| Crystal | Functional | Remark | Work of separation [J/m²] |
|---|---|---|---|
| film of Ag(100) on MoSe2(0001) | ML-r2SCAN+rVV10 | this method failed a lab check | 0.76 |
| film of BPO4(100) on Cs(111) | ML-r2SCAN+rVV10 | this method failed a lab check | 0.72 |
| film of CaSe(100) on ScF3(110), fit 2 | ML-r2SCAN+rVV10 | this method failed a lab check | 0.70 |
| P63/mmc Ti2AlC(0001) on Pm-3m Sr3SnSe(100) | ML-r2SCAN+rVV10 | this method failed a lab check | 2.05 |
| P42/nmc HfO2(001) on Pm-3m K3AuO(110) | ML-r2SCAN+rVV10 | this method failed a lab check | 0.50 |
| film of W2B(211) on BaS(100) | ML-r2SCAN+rVV10 | this method failed a lab check | 1.25 |
| film of PtSn(10-11) on LaP(100) | ML-r2SCAN+rVV10 | this method failed a lab check | 1.91 |
| film of Cu2O(111) on 4H SiC(10-10) | ML-r2SCAN+rVV10 | this method failed a lab check | 2.81 |
| film of Ni2In3(0001) on ZnSiAs2(101) | ML-r2SCAN+rVV10 | this method failed a lab check | 1.19 |
| film of VN(100) on Sc3InN(110) | ML-r2SCAN+rVV10 | this method failed a lab check | 2.03 |
| film of GeS(100) on CaAl4O7(100) | ML-r2SCAN+rVV10 | this method failed a lab check | 0.47 |
| film of SnO2(110) on Cu3VS4(100) | ML-r2SCAN+rVV10 | this method failed a lab check | 0.78 |
| film of LiBr(110) on Ba4Ta2O9(10-10) | ML-r2SCAN+rVV10 | this method failed a lab check | 0.68 |
| Pm-3m MgAu(110) on I-4 Cu2ZnGeTe4(100), fit 2 | ML-r2SCAN+rVV10 | this method failed a lab check | 1.05 |
| film of Pt(111) on TaIr3(100), fit 2 | ML-r2SCAN+rVV10 | this method failed a lab check | 5.76 |
| Pnma LaAsTe(001) on Fd-3m Ge(100), fit 3 | ML-r2SCAN+rVV10 | this method failed a lab check | 1.15 |
| film of RbDyS2(0001) on CuAl2(101), fit 3 | ML-r2SCAN+rVV10 | this method failed a lab check | 0.30 |
| P6/mmm CoSn(10-10) on Im-3 IrP3(100) | ML-r2SCAN+rVV10 | this method failed a lab check | 2.58 |
| film of PbTe(110) on BaMg2As2(0001) | ML-r2SCAN+rVV10 | this method failed a lab check | 0.62 |
| Fd-3m MgIn2S4(100) on I4/mmm Ca2ZnN2(001) | ML-r2SCAN+rVV10 | this method failed a lab check | 0.82 |
| film of Co2MnSn(100) on Fe(110) | ML-r2SCAN+rVV10 | this method failed a lab check | 5.16 |
| film of CsH(100) on Nd2O3(0001) | ML-r2SCAN+rVV10 | this method failed a lab check | 0.45 |
| film of cubic CdS(110) on K3Bi(0001), fit 2 | ML-r2SCAN+rVV10 | this method failed a lab check | 0.60 |
| Fm-3m Cu(111) on Pmc21 AlGaN2(100) [wurtzite (11-20)] | ML-r2SCAN+rVV10 | this method failed a lab check | 1.95 |